Machine-learning estimates, not calculations

estimated hybrid DFT (HSE06) gives vanadium in an interstitial position complexed with substitutional germanium on the silicon site in 4H-carborundum (remark: shallow levels aren't counted) a trap level E_t − E_v (+/2+) of 1.44 eV.
ML-predicted hybrid DFT (HSE06) predicts that lithium in an interstitial position complexed with substitutional yttrium on the hafnium site in monoclinic hafnium(IV) oxide (space group P21/c, no. 14) (remark: shallow levels aren't counted) has a trap level E_t − E_v (2-/-) of 5.6 eV.